This document contains no calculations or measurements, only machine-learned estimates of what each named method would give. Some random noise has been added.

Evaluating the pair binding energy (isolated defects minus complex) for neutral pair from neutral constituents for Al on Si's site next to Ge on Si's site in diamond cubic Si (Fd-3m) with ML-predicted hybrid DFT (HSE06) gives 0.28 eV.
Modelling a single Bi atom replacing Si at the SiGe(001) face beneath a layer of Tm (remark: an idealized interface) with ML-predicted DFT (r2SCAN), one finds that the segregation energy (final minus initial energy as the dopant leaves the semiconductor interior for the best interface site) is -1.4 eV.
Turning to a film of Sb(0001) on FeB-structured TiSi(210) with 4.8e14 C atoms per square centimetre at the interface (remark: this method has passed no lab check, and failed one on pairs that react), the ML-predicted r²SCAN+rVV10 work of separation after relaxation amounts to 0.8 J/m².
For a system consisting of S on the Si sublattice at the buried interface of YIn₃ (relaxed from COD 1539399)-covered Si(001) (remark: an idealized interface), the ML-predicted DFT (r2SCAN) dopant segregation energy (best interface site relative to the semiconductor interior, negative if the interface is preferred) is about -2.69 eV.
System: ζ-Fe2N-structured W₂C(111) coated with Tl(0001), with an amount of Mn equivalent to 1.21 ML at the boundary (remark: this method has passed no lab check, and failed one on pairs that react); functional: ML-predicted r²SCAN+rVV10; impurity-modified work of separation: 2.3 J/m².
